Estimates from a network trained on simulations for known or invented materials:

ML-r2SCAN+rVV10 run on H6KNa3Tl2 (space group R-3m) finished: cohesive energy with SOC = 2.05 eV atom⁻¹
ML-r²SCAN run on As2RuZr6 (space group P-62m) finished: cohesive energy with SOC = 5.86 eV atom⁻¹
ML-r2SCAN+rVV10 run on CsK3In2I6 (space group C2/m) finished: cohesive energy with SOC = 2.57 eV atom⁻¹
ML-r²SCAN run on Al4Pt2ScSi (space group P4/nmm) finished: cohesive energy with SOC = 5.04 eV atom⁻¹
ML-r²SCAN run on Ag5AuCa6 (space group Cmmm) finished: cohesive energy with SOC = 2.93 eV atom⁻¹
ML-r2SCAN+rVV10 run on As4Be2SiSn (space group I-4) finished: cohesive energy with SOC = 3.74 eV atom⁻¹
ML-r²SCAN run on IrPd2Ru9Zr12 (space group Pmmm) finished: cohesive energy with SOC = 6.43 eV atom⁻¹
ML-r²SCAN run on HfReS6 (space group Amm2) finished: cohesive energy with SOC = 4.72 eV atom⁻¹
ML-r²SCAN run on Ge9Pt6Ti2Y6 (space group P4/nmm) finished: cohesive energy with SOC = 5.32 eV atom⁻¹
ML-r²SCAN run on Al8Ba3Pt3 (space group C2/m) finished: cohesive energy with SOC = 4.23 eV atom⁻¹
ML-r2SCAN+rVV10 run on NpSc3Si2Te3Y3 (space group C2/m) finished: cohesive energy with SOC = 5.01 eV atom⁻¹
ML-r2SCAN+rVV10 run on ILiSe4 (space group C2/c) finished: cohesive energy with SOC = 2.53 eV atom⁻¹